Machine-learning estimates, not calculations

## alpha-quartz SiO2 (P3221), interstitial H next to interstitial Li
ML-estimated HSE06 results
remark: shallow levels aren't counted
(2+/0) charge transition level above the VBM: 3.59 eV